CaSrF4 (I4_1/amd) / ML-DFT-r2SCAN / F_vib including zero-point energy at 298 K: 8 meV atom⁻¹
CdCr2TeO8 (Cmmm) / ML-r2SCAN+U / F_vib including zero-point energy at 298 K: 52 meV atom⁻¹
Rb3YEr2Se4O2 (P2_1) / ML-r2SCAN+rVV10 / F_vib including zero-point energy at 298 K: -36 meV atom⁻¹
YRhF6 (Fm-3m) / ML-DFT-r2SCAN / F_vib including zero-point energy at 298 K: 15 meV atom⁻¹
Ag6SbO8 (Fm-3m) / ML-DFT-r2SCAN / F_vib including zero-point energy at 298 K: 11 meV atom⁻¹
GdGaSb (F-43m) / ML-DFT-r2SCAN / F_vib including zero-point energy at 298 K: -55 meV atom⁻¹
Ba6GaSiNi3Sb7 (P-1) / ML-r2SCAN+rVV10 / F_vib including zero-point energy at 298 K: -57 meV atom⁻¹
Rh3Ge2Sb (P6/mmm) / ML-DFT-r2SCAN / F_vib including zero-point energy at 298 K: -27 meV atom⁻¹